Read every value below as a machine-learned estimate of what the stated method would give, not as a calculation or measurement. Some random noise has been added.

In the case of the Cr interstitial where Ir meets Si(110) (remark: an idealized interface), the dopant segregation energy (positive if the dopant prefers the semiconductor interior to every interface site) from ML-r2SCAN is -1.8 eV.
The ML-r2SCAN number for the separation energy per unit area (after relaxation, impurity kept on the side that minimizes the energy) of the Ce(001)/TaSi2(10-11) (C40 structure) interface with H at 1.40 monolayer coverage (remark: not checked against measurements) is about 2.3 J/m2.
For the pair binding energy (energy of the isolated neutral defects minus that of the neutral pair) for a pair of adjacent defects in cuprite Cu2O comprising the Co interstitial and a single N atom replacing O, the ML-HSE06 value is 2.20 eV.
Q: What is the ML-r2SCAN bulk-to-interface segregation energy for the Hf_i defect located at the Si(001)/amorphous Si0.7Ge0.3O2 boundary (remark: an idealized interface; a learned potential made the glass)? A: about -3.5 eV.
For the neutral-state binding energy of a single Nb interstitial in the first coordination shell of the H-on-O substitution in ZrO2, ML-HSE06 yields 2.12 eV.
For the segregation energy for interstitial Cu at the interface of Si(110) with an overlayer of YGe (remark: an idealized interface), the ML-r2SCAN value is about -1.8 eV.
The ML-HSE06 result for the stepwise interstitial binding energy of one H atom in an interstitial position bound to the BV cluster in Si (remark: all defects neutral) is 3.0 eV.
ML-HSE06 pairwise binding energy for Cd on the Al sublattice as a nearest neighbour of the N interstitial in LaAlO3 (R-3c) (remark: all defects neutral): 0.8 eV.
Based on ML-HSE06, the pair binding strength (energy by which the neutral pair lies below its separate neutral constituents) for the Sc_Ge substitutional defect in the first coordination shell of one Zn atom in place of a host Si atom in SiGe is estimated at 1.24 eV.
Based on ML-r2SCAN, the bulk-to-interface transfer energy (dopant energy at the best interface site minus that in the semiconductor) for the YSi/Ge(110) interface with the H interstitial (remark: an idealized interface) is estimated at about -1.54 eV.
Applied to silicon containing a single Re atom replacing Si and Mn on a host lattice site as nearest neighbours, ML-HSE06 gives the pair binding energy (energy of the isolated neutral defects minus that of the neutral pair) as 1.7 eV.
As for the Ni(001)/CaF2(111) (fluorite structure) stack with C at an areal density of 10.1 nm^-2 between the layers (remark: not checked against measurements), the relaxed adhesion energy (work per area to split the interface, minimized over which surface keeps the impurity) with ML-r2SCAN comes out at 0.33 J/m².
Within ML-r2SCAN+rVV10, the work of separation (relaxed separated slabs minus the joined interface, per unit area, with the impurity on its preferred side) for a film of Pt(111) on B-ended TiB2(0001) (aluminium diboride structure) with F at 0.56 monolayer coverage at the interface (remark: this method has passed no lab check, and failed one on pairs that react) comes to 0.51 J/m2.
[ML-HSE06] The binding energy (drop in energy from two distant neutral defects to one neutral pair) for the Cr-on-Si substitution and the H interstitial on neighbouring sites in SiGe, ordered as zinc blende (the real alloy is random) is 2.3 eV.
For a single Sn atom replacing Y immediately neighbouring a single Hf interstitial in bixbyite Y2O3 (remark: all defects neutral), we find the ML-HSE06 pairwise binding energy to be 2.1 eV.
For reference, the ML-r2SCAN relaxed work of adhesion for OsB2(110) (ruthenium diboride structure) coated with Ir(111), with O at a dose of 6.0e14 cm^-2 at the boundary (remark: not checked against measurements) is 1.3 J/m².
ML-HSE06 | the O interstitial as a nearest neighbour of an interstitial Mo atom in zinc-blende AlAs (remark: all defects neutral) | pair binding energy | 2.2 eV
For the interface between Pb(111) and NbB(010) (CrB structure) containing C at a dose of 1.4e15 cm^-2 (remark: this method has passed no lab check, and failed one on pairs that react), ML-r2SCAN+rVV10 gives the impurity-modified work of separation as 0.67 J/m2.
